Estimated by a model fitted to DFT

ML-predicted HSE06 predicts that an interstitial N atom next to Ca on the Hf sublattice in monoclinic HfO2 (remark: shallow levels aren't counted) has a +3/+1 charge-state transition energy above the VBM of 0.55 eV.
ML-predicted HSE06 predicts that the S_O-K_i pair in α-Al2O3 (remark: shallow levels aren't counted) has a E(+1/-1) − E_VBM of 7.54 eV.
ML-HSE06 gives one O atom in place of a host C atom immediately neighbouring Au at a site normally held by Si in 4H-SiC (P63mc) a binding energy in the neutral charge state of 5.19 eV.